| crystal | theory | remark | result |
|---|---|---|---|
| In0.6875Al0.3125As0.375Sb0.625/AlAs on InSb(001) | ML-HSE06 with spin–orbit coupling | this method failed a lab check | electron barrier from the first layer into the second -0.01 eV |
| amorphous Mg0.51Ta0.49O0.47N0.84 | ML-r2SCAN meta-GGA | a learned potential made the glass | static dielectric constant 19.3 |